Surrogate-model predictions

At the ML-predicted HSE06 level, a nearest-neighbor pair of P on the O site and a Ga_Mg substitution in MgO in Fm-3m (remark: shallow levels aren't counted) shows an energy of the +2/+1 transition above the valence band top of 1.6 eV.
At the estimated r2SCAN level, the Zr_Si–V_Si complex in TiSi2 in Fddd (C54) shows a migration barrier of 1.73 eV.
According to surrogate HSE06, Bi in interstitial configuration in the 0 charge state in AlN (wurtzite) has a hopping barrier for long-range diffusion of 1.1 eV.
According to ML-r2SCAN, vacancy-mediated Te_O (V_O partner) in charge state 0 in bixbyite Y2O3 has a migration enthalpy of 3.13 eV.
According to ML-predicted HSE06, Ba on the Al site paired with a Al vacancy [-4] in α-Al2O3 has a migration enthalpy of 2.74 eV.
At the ML-HSE06 level, As on O's site next to interstitial Fe in monoclinic ZrO2 (remark: shallow levels aren't counted) shows a 0/-1 charge-state transition energy above the VBM of 3.98 eV.
According to ML-r2SCAN, interstitial Te atoms, q = 0 in Si3N4 (β-phase) has a long-range migration barrier of 0.23 eV.
According to ML-predicted HSE06, a S_O substitution beside Mn replacing a Hf atom in Hf0.5Zr0.5O2 in hafnia's polar orthorhombic form, with Hf and Zr in alternate (001) planes has an energy lowering upon pairing, Mn_Hf(+1) + S_O(+4) → Mn_Hf–S_O(+5) of 1.94 eV.
At the estimated HSE06 level, a complex of substitutional Bi on the Ge sublattice and an O atom at an interstitial site in diamond-cubic Ge shows a pair binding energy (Bi_Ge(+1) + O_i(0) → Bi_Ge–O_i(+1)) of 0.01 eV.
At the surrogate HSE06 level, Ga on O's site next to P on Si's site in α-quartz SiO2 (remark: shallow levels aren't counted) shows a ε(+4/+3) referenced to the valence band edge of 0.77 eV.
At the ML-HSE06 level, a nearest-neighbor pair of Fe on the Ti site and Be substituting for Ti in rutile TiO2 in P42/mnm (remark: shallow levels aren't counted) shows a -2/-3 thermodynamic level (from VBM) of 1.13 eV.
At the ML-HSE06 level, a Ni_i interstitial next to an extra, interstitial O atom in hexagonal La2O3 (remark: shallow levels aren't counted) shows a ε(+2/0) − E_V of 1.83 eV.
At the ML-r2SCAN level, migration of interstitial Lu in Ga2O3 in C2/m (β-phase, charge +3) shows a migration barrier of 1.38 eV.
At the surrogate r2SCAN level, mobile interstitial Cr in charge state +2 in BN in F-43m (zinc-blende) shows a rate-limiting migration barrier of 2.47 eV.
According to ML-HSE06, the Lu_Ge-Se_Si complex in zinc-blende SiGe in F-43m (an ordered alloy) (remark: shallow levels aren't counted) has a location of ε(0/-1) above the valence band edge of 1 eV.
According to surrogate HSE06, Be substituting for Si next to interstitial Ni in 4H-SiC in P63mc (remark: shallow levels aren't counted) has a ε(0/-1) − E_V of 1.49 eV.
According to ML-estimated HSE06, the H interstitial and a single C interstitial side by side in rutile GeO2 has a neutral-state association energy of 1.46 eV.
At the surrogate r2SCAN level, diffusing Te interstitials, q = +6 in ZrSiO4 in I41/amd (zircon-type) shows a migration barrier of 2.22 eV.
According to estimated HSE06, a nearest-neighbor pair of N replacing an O atom and Mn at an In site in InGaZnO4 in P2/m (an ordered alloy) (remark: shallow levels aren't counted) has a +1/0 charge-state transition energy above the VBM of 1.19 eV.
At the surrogate HSE06 level, a single C atom replacing Sr as a nearest neighbour of a single Sn atom replacing Ti in tetragonal SrTiO3 (remark: shallow levels aren't counted) shows a +3/+2 ionization level above the VBM of 0.45 eV.
According to surrogate HSE06, the Ge_Al-Y_Al complex in rhombohedral LaAlO3 in R-3c has a defect-pair binding energy for Ge_Al(+1) + Y_Al(0) → Ge_Al–Y_Al(+1) of 0.06 eV.
According to surrogate HSE06, a N interstitial beside Sn at a Zn site in wurtzite ZnO has a binding energy (positive if they attract) (between neutral defects) of 2.03 eV.
At the ML-HSE06 level, the Al_Si-La_Si pair in diamond cubic Si in Fd-3m (remark: shallow levels aren't counted) shows a (+2/+1) level measured from the valence band maximum of 0.07 eV.
According to surrogate HSE06, substitutional F on the O site paired with Li occupying one Hf site at nearest-neighbour distance in monoclinic HfO2 has a fixed-charge binding energy (q = 0) of 0.94 eV.